formula  symmetry  functional  single-crystal elastic constant C33 [GPa]
ZnMnSc2O6  R-3  ML-r2SCAN+U  220
Ba2SnO2S2  I4/mmm  ML-r2SCAN+U  91
Sr2Ni2Ge  C2/c  ML-r2SCAN  88
YLuMg4Au  Immm  ML-r2SCAN  93
AlRuPd2  P4/mmm  ML-r2SCAN  272
Ti2Si  I4/mcm  ML-r2SCAN  271
La3Er5O12  P1  ML-r2SCAN  219
MgAuTe2Sn  I4mm  ML-r2SCAN  72
Ba2Hf3Al5Ge  P-6m2  ML-r2SCAN  129
YMg5Ag2  Immm  ML-r2SCAN  78
Ta4Ni4Sn2Rh45Au2  Cmmm  ML-r2SCAN  384
LaOsVC  P4/nmm  ML-r2SCAN  202
BaMg6V4O17  R-3m  ML-r2SCAN  184
Al6Ag2Zn  Fmmm  ML-r2SCAN  130
Cu2Mo4O13  P-1  ML-r2SCAN  93
Ca3MoP4  Pmn21  ML-r2SCAN  69
Ca2La21Y15Ag3  Ima2  ML-r2SCAN  55
Sr4PdI3  Pmm2  ML-r2SCAN  38
CaFe2O4-type SrY2O4  -  ML-r2SCAN  218
Sr2Ca4Ga2Si9Ge  R-3m  ML-r2SCAN  112
BaSrS2O8  R-3  ML-r2SCAN  78
Nb42Zn2MoRu3  Cmmm  ML-r2SCAN  253
Ba2Zn2Sb2O  P63/mmc  ML-r2SCAN+rVV10  90
KNbF6  R-3  ML-r2SCAN  33
Ba2ZnSi2  C2/m  ML-r2SCAN  75
Dy4Fe5Sb3PdPb  Cm  ML-r2SCAN  139
YAl2Si2Ir6  P-3m1  ML-r2SCAN  294
ScMg8Au6  R-3  ML-r2SCAN  132
Ba2Au2AsP  P-6m2  ML-r2SCAN+rVV10  93
Tb3Bi  I4/mmm  ML-r2SCAN  90
MgPd5Al2  I4/mmm  ML-r2SCAN  190
stannite-type Cu2CoSiS4  -  ML-r2SCAN  123